Machine-learning estimates, not calculations

surrogate r²SCAN+rVV10 gives LuRh2(111) on top of NaNO3(0001) (remark: this method failed a lab check: work of separation) an interface separation energy of 2.29 J/m².